Estimates, from a fitted model

Columns: ML-estimated band gap [electron-volts]; ML-estimated bulk modulus [gigapascals]; ML-estimated static dielectric constant
FeSbSe: 0.26 100 33.1
Rb5Li6(LaO2)11: 5.2 74 20.1
Mg0.6Ca0.4La2S4: 2.8 69 20.8
NdCuAsSe4: 1.3 43 17.5
Pb0.9Ag0.1Se: 0.39 49 123
CsEuAsS4: 1.6 22 10.9
Cd0.1Ga0.8Sb0.9Te0.2: 0.69 54 16.5
AgYS2: 2.6 61 14.1
CaFeMo3O8: 0.9 160 16.0
Mn0.01Pd0.99O: 0.9 180 13.2
AgHoSe4Si: 2.1 47 12.6
Mn0.8Zn0.2GeN2: 2.7 160 11.4
Sb0.06As1.94S3: 2.4 14 11.8
Al3SiTeO9: 5.5 130 7.4
Zr1.86ZnS3O: 1.8 90 19.0
Mg2TaN3: 2.4 170 49.3
Cd0.79Mg0.21Se: 2.2 52 8.9
AgSb(VTe3)2: 0.04 38 28.9
NaTbO2: 5.6 90 13.3
Pr4Te3O4: 1.6 74 21.7
MgNb6Ga3Sb3Rh6: 0.39 160 33.1
K3LiTiO4: 4.7 42 8.6
Ag2In0.97Bi0.03AlTe4: 1.5 39 10.3
Mo0.95W0.05Se2: 1.5 46 13.7